A fitted model's guesses for materials that may not exist

an ML model of a dielectric-dependent hybrid+SOC run on BaSnxGe1−xO3 (x = 0.5)–Ba0.5Pb0.5Zr0.75Ge0.25O3 heterointerface on Sr0.5Pb0.5Hf0.75Ti0.25O3(001) (remark: this method failed a lab check) finished: CBO (Ba0.5Pb0.5Zr0.75Ge0.25O3 relative to BaSn0.5Ge0.5O3) = 3.11 eV